However they are worded, all statements below give machine-learned estimates of the named method's results, not calculations or measurements. Some random noise has been added.

As for the Ir(001)/anti-CdI2-structured Nb2C(01-11) boundary decorated with carbon at 0.71 monolayer coverage (remark: not checked against measurements), the film-substrate work of separation (including relaxation, with the impurity remaining on the surface where it is more stable) with ML-predicted r2SCAN comes out at 3.9 J/m2.
In the ML-predicted r2SCAN description of the Au(001)/lithium metasilicate-structured Li2SiO3(100) stack with hydrogen at a coverage of 0.58 ML between the layers (remark: not checked against measurements), the work of separation is 0.2 J/m2.
With ML-predicted HSE06, the complex binding energy for neutral defects (energy cost of separating the pair) for Mg on Ga's site next to Te on As's site in CuAu-I ordered InGaAs2 (P-4m2, an ordered alloy) is 1.4 eV.
When the Sn(100)/rock salt-structured NbC(001) boundary decorated with an amount of carbon equivalent to 1/3 ML (remark: not checked against measurements) is treated with ML-predicted r2SCAN, the relaxed adhesion energy (work per area to split the interface, minimized over which surface keeps the impurity) is about 1.0 J/m2.
